{"compound": "Pt2Pd6Fe", "space_group": "P4_2/mnm, tetragonal", "method": "ML-r²SCAN, quasi-harmonic to first order", "direction-averaged linear expansion coefficient αL(300 K) computed with the r2SCAN functional [×10⁻⁶ K⁻¹]": 11.0}
{"compound": "ordered MnIn0.5Al0.5", "space_group": "P-6m2, hexagonal", "method": "ML-r²SCAN, quasi-harmonic to first order", "direction-averaged linear expansion coefficient αL(300 K) computed with the r2SCAN functional [×10⁻⁶ K⁻¹]": 16.5}
{"compound": "AlTi6Hf6C8", "space_group": "Pmmm, orthorhombic", "method": "ML-r2SCAN", "mean linear CTE at 300 K [×10⁻⁶ K⁻¹]": 5.7}
{"compound": "post-perovskite PtCaO3", "method": "ML-r²SCAN, quasi-harmonic to first order", "direction-averaged linear expansion coefficient αL(300 K) computed with the r2SCAN functional [×10⁻⁶ K⁻¹]": 7.5}
{"compound": "Ni3CaSb2", "space_group": "P6/mmm, hexagonal", "method": "ML-r²SCAN+rVV10, quasi-harmonic to first order", "direction-averaged linear expansion coefficient αL(300 K) computed with the r2SCAN functional [×10⁻⁶ K⁻¹]": 15.6}
{"compound": "SnCdAs2", "space_group": "I-42d, tetragonal", "method": "ML-r²SCAN+rVV10", "mean linear CTE at 300 K [×10⁻⁶ K⁻¹]": 5.1}
{"compound": "alpha-CuNa2P2O7", "method": "ML-r2SCAN", "mean linear CTE at 300 K [×10⁻⁶ K⁻¹]": 16.5}
{"compound": "NbLa31", "space_group": "Fm-3m, cubic", "method": "ML-r2SCAN", "mean linear CTE at 300 K [×10⁻⁶ K⁻¹]": 12.2}